# Machine-learning estimates for real and hypothetical materials (not simulated directly)

scheelite-type rubidium periodate, F_{O} | ML-r²SCAN with HSE06 band edges (remark: further charges may be stable) | charge-state transition level (+/0) under the CBM: 2.22 eV
tin nitride (Sn3N4) (space group Fd-3m, #227), H_{i} | ML-hybrid DFT (HSE06) (remark: further charges may be stable) | charge-state transition level (+/0) under the CBM: 0.00 eV
Ga2GeS (space group I-42d, #122), S_{Ga} | ML-hybrid DFT (HSE06) (remark: further charges may be stable) | charge-state transition level (+/0) under the CBM: 1.35 eV
RbMgP3O9 (space group Pc, #7), Mg_{Rb} | ML-hybrid DFT (HSE06) (remark: further charges may be stable) | charge-state transition level (+/0) under the CBM: 1.59 eV
BaPdS2 (space group Cmcm, #63), P_{S} | ML-r²SCAN+rVV10 with HSE06 band edges (remark: further charges may be stable) | charge-state transition level (+/0) under the CBM: 0.61 eV
ordered Mg0.75Hg0.25Se (space group P-43m, #215), Al_{Mg} | ML-hybrid DFT (HSE06) (remark: further charges may be stable) | charge-state transition level (+/0) under the CBM: 0.02 eV
Ca3ZnO4 (space group Pmn21, #31), Vac_{O} | ML-DD-RSH-CAM (remark: further charges may be stable) | charge-state transition level (+/0) under the CBM: 1.85 eV
AgZn3RuS5 (space group P1), Ru on Zn's site | ML-r²SCAN with HSE06 band edges (remark: further charges may be stable) | charge-state transition level (+/0) under the CBM: 0.82 eV